1. hexagonal CaBi2Se7B2 in P6_3/m: ML-r²SCAN+rVV10 E_coh 3.9 eV atom⁻¹
2. tetragonal GaTiHf4 in I4mm: ML-r²SCAN E_coh 5.6 eV atom⁻¹
3. trigonal Ga3LaO6 in P-3m1: ML-r²SCAN E_coh 5.4 eV atom⁻¹
4. orthorhombic HfAgGePt in Cmm2: ML-r²SCAN E_coh 5.2 eV atom⁻¹
5. tetragonal Ag6InAlP4 in I4/mmm: ML-r²SCAN+rVV10 E_coh 3.3 eV atom⁻¹
6. monoclinic TaSrRbS4 in P2_1/m: ML-r²SCAN+rVV10 E_coh 5.0 eV atom⁻¹
7. triclinic AgNa3Te2Br12 in P-1: ML-r²SCAN+rVV10 E_coh 2.5 eV atom⁻¹
8. cubic ThCs2I6 in Fm-3m: ML-r²SCAN+rVV10 E_coh 3.5 eV atom⁻¹